Estimates, from a fitted model

Columns: ML-estimated melting point [K]; ML-estimated Debye temperature [K]
Ba3 Br2 Ge1: 1300 168
Bi1 Co1 I1: 880 147
Nd26Co8In9: 1000 185
Ba1 I3 K1: 840 116
Mg₀.₇₄Zn₀.₂₆SiN₂: 2000 820
Cs5 H9 Mg2: 690 184
Cu1 Pb1 Sm1: 1400 252
Ba1 Hg2: 920 126
Sm26In9Ir8: 1300 192
P1 Re2 Ti1: 2300 349
Pt1 Si2: 1400 361
As4 Hf5: 2300 290
H1 O1 Tl1: 540 137
Cu1 Eu1 (P6₃/mmc, hexagonal): 900 171
Fe1 Sc1: 1500 391
I2 O1 Se2 (P2₁/c, monoclinic): 460 127
AuGe2: 760 238
Cr1 Ta5: 2400 277
Ti2Zr: 1700 305
Br7 La1 Na1 Rb3: 880 142
O13 P2 Sb4: 1100 333
Ca₀.₅Ba₀.₅F₂: 1500 351
Al18 Mg3 Mn2: 1100 463
Fe8 Ge9 Tm26: 1500 234